Estimated by a model fitted to DFT

## P-3m1 Ni2In3(01-11) on P63/mmc Cd(0001)
ML-predicted r2SCAN+rVV10 results
work of separation: 1.42 J/m²

## Zr$_5$Te$_4$(110)/cubic TaN(100)
ML-predicted r2SCAN+rVV10 results
work of separation: 1.31 J/m²

## P63/mmc Tl(10-10) on P-4m2 Si3Ge(110) [diamond structure (100)]
ML-predicted r2SCAN+rVV10 results
remark: this method failed a lab check: work of separation
work of separation: 1.28 J/m²

## Pnma FeB(110) on P-3m1 Nd2O2Se(0001)
ML-predicted r2SCAN+rVV10 results
remark: this method failed a lab check: work of separation
work of separation: 1.33 J/m²